Estimates from a network trained on simulations for materials that may not exist (not calculations):

According to ML-HSE06, on the structure from r2SCAN, Na7 O20 Sn1 Ti2 (Pnnm, orthorhombic) has a high-frequency relative permittivity of 2.59.
According to ML-r²SCAN, a-SiO2/(Nd,Nb)Ox/a-HfO2 (interlayer with Nd:Nb = 50:50 and 3.6×10¹⁴ cations cm⁻²) (remark: a learned potential made the glass; this method failed a lab check; the HfO2 is largely crystalline) has a threshold voltage shift of -0.311 V.